compound & space group & functional & result \\
\hline
Te$_{5}$Tl$_{2}$ & Cc, #9 & ML-r²SCAN+rVV10 shifted to the HSE06 gap & 589 nm birefringence 1.23 \\
Ca7Sc2Zn2Sn3O14 & Cmc21 & ML-r²SCAN & cohesive energy (E$_{coh}$) 5.44 eV per atom \\
(NH4)2SnF6 & P-3m1 & ML-r²SCAN+rVV10 & estimated ∂E$_{g}$/∂(ln V) -1.79 eV \\
Bi$_{6}$Mn$_{3}$O$_{24}$Sb$_{2}$V & R3, #146 & ML-r²SCAN+U shifted to the HSE06 gap & ordinary refractive index at 589 nm 2.67 \\